Estimates for ideal, clean interfaces

copper(110) [Fm$\bar{3}$m] on top of Sr$_2$Ru$_3$O$_{10}$(100) [C2/m] / estimated r2SCAN+rVV10 / work of separation: 1.78 J/m²
barium oxide (001)–cerium(001) interface / estimated r2SCAN+rVV10 (remark: this method failed a lab check: a work of adhesion's change between two substrates) / work of separation: 1.15 J/m²
NbIr(110) [P4/mmm] on top of silicon carbide (110) [F$\bar{4}$3m] / estimated r2SCAN+rVV10 (remark: this method failed a lab check: work of separation) / work of separation: 4.25 J/m²
dicobalt boride (101) [I4/mcm] on top of zirconium silicon sulfide (001) [P4/nmm] / estimated r2SCAN+rVV10 / work of separation: 1.58 J/m²
diplatinum silicide (112) [I4/mmm] on top of ruthenium disulfide (100) [Pa$\bar{3}$] / estimated r2SCAN+rVV10 (remark: this method failed a lab check: work of separation) / work of separation: 1.71 J/m²
P4/nmm ZrSiSe(001) on Cmcm NbB(001) / estimated r2SCAN+rVV10 / work of separation: 1.39 J/m²
Fd-3m ZrMo2(111) on P63/mmc Zr(0001) / estimated r2SCAN+rVV10 / work of separation: 5.42 J/m²
zirconium monotelluride (10$\bar{1}$1) [P$\bar{6}$m2] on top of cadmium diphosphide (100) [Pna2$_1$] / estimated r2SCAN+rVV10 (remark: this method failed a lab check: work of separation) / work of separation: 1.56 J/m²